Estimated by a model fitted to DFT

Within surrogate r²SCAN+rVV10, tetragonal Sr2Nb5O9(001) covered by CrB-type tantalum monoboride (001) is found to have a work of separation W_sep of 2.65 J m-2.